Crystal & Symmetry & Case & Theory & Remark & Result \\
\hline
MgGd2O4 & Fd-3m & - & ML-DFT (r2SCAN) & without LO-TO splitting & maximum zone-center phonon frequency (no LO-TO splitting) 573 cm^-1 \\
LaAl0.25Sc0.75O3/NaSbO3 on KTa0.25Nb0.75O3(001) & - & - & an ML model of a dielectric-dependent hybrid + spin-orbit coupling & this method failed a lab check & valence band discontinuity ΔE$_{v}$ (positive if higher in LaAl$_{0.25}$Sc$_{0.75}$O$_{3}$) 0.56 eV \\
FeBi$_{2}$O$_{4}$ & #15 & - & ML-r2SCAN+U & - & effective mass of holes 9.4 m0 \\
interface between PdSn$_{3}$ and silicon (110) & - & - & ML-r2SCAN with HSE06 band edges & this method failed a lab check & electron Schottky barrier 0.69 eV \\
scandium monotelluride (ScTe) & #194 & (10$\bar{1}$2) facet & ML-r2SCAN+rVV10 & - & work function φ 3.11 eV \\
Nd5YV2B2RhO18 & P21/m & at 300 K & ML-DFT (r2SCAN) & - & isotopically pure lattice thermal conductivity 2.76 W/m-K \\
Sc4OTa3 & Pm-3m & - & ML-DFT (r2SCAN) & - & bulk resistivity at room temperature 71 uOhm cm \\
amorphous As$_{11}$Ge$_{16}$Se$_{6}$Si$_{7}$Te$_{60}$ & - & - & ML-r2SCAN+D3 & a learned potential made the glass & energy of formation per atom 0.04 eV per atom \\